ScIrSe3 in Pnma by an ML model of an optimally tuned hybrid with spin-orbit coupling => estimated VBM–CBM gap 1.33 eV
Mn8Si21TeO32 in C2/m by ML-hybrid DFT (HSE06) => estimated VBM–CBM gap 2.27 eV
Ta3Ti9Al3Ni4O31 in P21/m by ML-hybrid DFT (HSE06) => estimated VBM–CBM gap 1.23 eV
SrHfSbO6 in P-31c by ML-hybrid DFT (HSE06) => estimated VBM–CBM gap 0.00 eV
Ba5Ce3Sc2H18O23 in P21/c by ML-hybrid DFT (HSE06) => estimated VBM–CBM gap 3.58 eV
KBa5Hf5NbO18 in Pmmm by ML-hybrid DFT (HSE06) => estimated VBM–CBM gap 3.94 eV
Rb2CdBr2F2 in I4/mmm by ML-hybrid DFT (HSE06) => estimated VBM–CBM gap 4.60 eV
Sr3P3N7 in P2/c by ML-hybrid DFT (HSE06) => estimated VBM–CBM gap 4.46 eV